Surrogate-model predictions

crystal & case & functional & result \\
\hline
baddeleyite-type HfO2 & P atom occupying a Hf site next to a Co interstitial & ML-HSE06 & binding energy (positive if they attract) (P_Hf(+1) + Co_i(+1) → P_Hf–Co_i(+2)) 0.74 eV \\
rutile TiO2 & complex of a Cl atom occupying an O site and P on the Ti site & estimated HSE06 & binding energy of the neutral pair 0.7 eV \\